The numbers that follow are not calculations or measurements: all are machine-learned estimates of what the specified method would give. Some random noise has been added.

Property: pair dissociation energy (energy needed to split the neutral pair into isolated neutral defects); system: Mn substituting for Ge next to interstitial vanadium in Ge; surrogate HSE06 value: about 3.13 eV.
For the energy of segregation (dopant at the optimal interface site minus dopant in the semiconductor) for a substitutional Bi atom in the interfacial region of Pt2Si/Si(111) (remark: an idealized interface), the surrogate r2SCAN value is -1.2 eV.
For the 1NN complex of the C_Si substitutional defect with a single Zr interstitial in SiGe, ordered as zinc blende (the real alloy is random), the surrogate HSE06 complex binding energy (sum of the two neutral formation energies minus that of the neutral pair) is about 0.9 eV.
For a substitutional Sb atom at an interface site in the TaSi2/Ge(110) stack (remark: an idealized interface), surrogate r2SCAN gives the bulk-to-interface segregation energy as about -1.3 eV.
Surrogate r2SCAN+rVV10 separation energy per unit area (after relaxation, impurity kept on the side that minimizes the energy) for the interface between Sb(0001) and Fe2P-type Pd2Si(11-21) containing a sheet density of 9.4e14 F atoms per cm² (remark: this method has passed no lab check, and failed one on pairs that react): 0.2 J/m2.
Surrogate r2SCAN puts the interfacial work of separation (both surfaces relaxed, impurity retained by the one that binds it more strongly) for In(101) on Al-ended AlB2(0001) (aluminium diboride structure) with 8.6 S atoms per square nanometre between them (remark: not checked against measurements) at 0.3 J/m2.
For Na at an interstitial site placed at the AuAl2 (fluorite type)-on-Si(001) interface (remark: an idealized interface), we find the surrogate r2SCAN best-site segregation energy (interface minus semiconductor interior) to be -0.58 eV.
The neutral-pair binding energy (positive when the pair is more stable than its separate neutral parts) for interstitial Pt and one Sb atom in place of a host O atom on neighbouring sites in bixbyite Sc2O3, according to surrogate HSE06, is 4.2 eV.
Note that the surrogate HSE06 binding energy (cost of moving the two defects far apart, all species neutral) for the first-neighbour pair formed by the La-on-W substitution and a single Cu atom replacing W in bulk 2H-WSe2 is 0.7 eV.
For silicon with Ta substituting for Si sitting right next to Al at a site normally held by Si, the defect-pair binding energy (all species neutral, positive for attraction) at the surrogate HSE06 level of theory is 0.61 eV.
For reference, the surrogate HSE06 neutral-pair binding energy for vanadium at a site normally held by Ti in the first coordination shell of an empty Ti lattice site in anatase TiO2 is 3.6 eV.
For one B atom in an interstitial position next to the Zn_i defect in silicon, the surrogate HSE06 pair stabilization energy (energy saved by combining two neutral defects into a neutral complex) is 2.0 eV.
In the case of one Ti atom in an interstitial position where YPt3 (relaxed from COD 1537937) meets Ge(110) (remark: an idealized interface), the dopant segregation energy from surrogate r2SCAN is -2.0 eV.
The value we adopt for the surrogate r2SCAN+rVV10 relaxed work of separation of the Cd(0001)/FeSi-type RhSi(001) interface with an amount of O equivalent to 0.80 ML (remark: this method has passed no lab check, and failed one on pairs that react) is about 0.9 J/m².
The surrogate r2SCAN result for the segregation energy (best interface site versus semiconductor bulk, negative values favour pile-up) of interstitial Ta at the Hf/Si(001) interface (remark: an idealized interface) is -1.50 eV.
In this work, the neutral-pair binding energy for B substituting for Si and one Ta atom in an interstitial position in adjacent positions in the silicon lattice at the surrogate HSE06 level is 1.4 eV.
In surrogate HSE06, the total association energy (energy released when the vacancy and all dopants come together, all species neutral) associated with the MgTeV complex in Si is 5.2 eV.
Going by surrogate r2SCAN+rVV10, the interfacial work of separation (both surfaces relaxed, impurity retained by the one that binds it more strongly) for V(110) on LaInO3(100) (orthorhombic perovskite structure) with C at a dose of 1.4e15 cm^-2 trapped beneath the film (remark: this method failed a lab check: a work of adhesion's change between two substrates) should be 1.2 J/m2.
